Estimates for ideal, clean interfaces

At the ML-predicted r2SCAN+rVV10 level, monoclinic Lu2WO6(101) on top of cubic SrO(100) shows a work of separation of 1.51 J/m². According to ML-predicted r2SCAN+rVV10, cubic LaTe(100) on top of orthorhombic Mg2SiO4(100) (remark: this method failed a lab check: work of separation) has a work of separation of 0.87 J/m². At the ML-predicted r2SCAN+rVV10 level, cubic YIr2(111) on top of rock-salt InTe(100) shows a work of separation of 2.55 J/m². According to ML-predicted r2SCAN+rVV10, tetragonal AgLaOS(001) on top of tetragonal Cu2ZnSiTe4(001) has a work of separation of 1.18 J/m². According to ML-predicted r2SCAN+rVV10, orthorhombic Pd7Se4(010) on top of trigonal ZrTe2(0001) has a work of separation of 0.97 J/m². At the ML-predicted r2SCAN+rVV10 level, fcc Pt(110) on top of cubic ZrN(100) shows a work of separation of 3.72 J/m². At the ML-predicted r2SCAN+rVV10 level, Pnma Cr3C(011) on R-3c Ga2O3(01-12) (remark: this method failed a lab check: work of separation) shows a work of separation of 3.1 J/m². According to ML-predicted r2SCAN+rVV10, P4/mmm TaRu(101) on Cmcm Pd3S(111) has a work of separation of 3.95 J/m². According to ML-predicted r2SCAN+rVV10, NaCl-type HoAs(100) on top of orthorhombic LiC(011) (remark: this method failed a lab check: work of separation) has a work of separation of 0.53 J/m². According to ML-predicted r2SCAN+rVV10, cubic ScPtSb(110) on top of cubic Li3Sb(110) has a work of separation of 1.77 J/m². At the ML-predicted r2SCAN+rVV10 level, β′-TaRu(110) on top of fcc Au(111) shows a work of separation of 3.46 J/m². At the ML-predicted r2SCAN+rVV10 level, orthorhombic RuB2(110) on top of cubic MgS(100) (remark: this method failed a lab check: work of separation) shows a work of separation of 0.85 J/m². According to ML-predicted r2SCAN+rVV10, tetragonal Ba4Sb2O(001) on top of stannite Ag2ZnSnS4(001) has a work of separation of 1.37 J/m². At the ML-predicted r2SCAN+rVV10 level, tetragonal Cr5B3(001) on top of cubic ZrC(100) shows a work of separation of 4.52 J/m². At the ML-predicted r2SCAN+rVV10 level, C2/c Cu6Sn5(100) on F-43m GaAs(110) (remark: this method failed a lab check: work of separation) shows a work of separation of 1.09 J/m². At the ML-predicted r2SCAN+rVV10 level, hexagonal Co(10-10) on top of cubic Ca3SnO(100) (remark: this method failed a lab check: work of separation) shows a work of separation of 1.4 J/m². At the ML-predicted r2SCAN+rVV10 level, orthorhombic perovskite SrRuO3(010) on top of orthorhombic BaTiO3(010) (remark: this method failed a lab check: work of separation) shows a work of separation of 1.83 J/m². At the ML-predicted r2SCAN+rVV10 level, Pm-3m PrMg(110) on P-62m TaN(11-20) shows a work of separation of 2.91 J/m². According to ML-predicted r2SCAN+rVV10, P-62m Pd2Si(0001) on P63/mmc Dy(0001) has a work of separation of 3.68 J/m². At the ML-predicted r2SCAN+rVV10 level, hexagonal NbAu2(11-20) on top of hexagonal TaSi2(0001) shows a work of separation of 3.9 J/m². At the ML-predicted r2SCAN+rVV10 level, Pm-3n Nb3Sn(100) on Cmcm InPO4(112) (remark: this method failed a lab check: work of separation) shows a work of separation of 2.13 J/m². At the ML-predicted r2SCAN+rVV10 level, cubic ScS(100) on top of tetragonal TiAl(101) shows a work of separation of 1.68 J/m². According to ML-predicted r2SCAN+rVV10, I4/mcm Ir3Si(101) on R-3m Pt2Te3(0001) has a work of separation of 1.7 J/m². According to ML-predicted r2SCAN+rVV10, trigonal CaMg2N2(0001) on top of hexagonal GaS(0001) has a work of separation of 0.63 J/m². At the ML-predicted r2SCAN+rVV10 level, orthorhombic K2PtS2(001) on top of cubic KCl(100) shows a work of separation of 0.28 J/m². At the ML-predicted r2SCAN+rVV10 level, orthorhombic Ca2Si(001) on top of orthorhombic RuP2(010) shows a work of separation of 1.74 J/m². According to ML-predicted r2SCAN+rVV10, Li(110)/RuB2(210) (ruthenium diboride type) (remark: this method has passed no lab check, and failed one on pairs that react) has a work of separation of 2.7 J/m². At the ML-predicted r2SCAN+rVV10 level, monoclinic ScTaO4(110) on top of tetragonal CuGaS2(110) shows a work of separation of 1.01 J/m². According to ML-predicted r2SCAN+rVV10, rhombohedral NaRhO2(0001) on top of rhombohedral NiCl2(0001) has a work of separation of 0.57 J/m². At the ML-predicted r2SCAN+rVV10 level, cubic InAs(100) on top of cubic CaSe(100) shows a work of separation of 0.78 J/m². At the ML-predicted r2SCAN+rVV10 level, cubic ZrB12(110) on top of B2 TbMg(100) shows a work of separation of 3.84 J/m². According to ML-predicted r2SCAN+rVV10, CuPd(110)/Si2N2O(110) (sinoite type) (remark: this method failed its lab check) has a work of separation of 1.88 J/m².